{"compound": "Sr3K2I8", "space_group": "C2/m", "method": "ML-r2SCAN+rVV10 shifted to the HSE06 gap", "onset of direct absorption at 10 per μm [eV]": 5.6}
{"compound": "Co3Be8K6H28", "space_group": "R-3", "method": "ML-r2SCAN shifted to the HSE06 gap", "onset of direct absorption at 10 per μm [eV]": 3.5}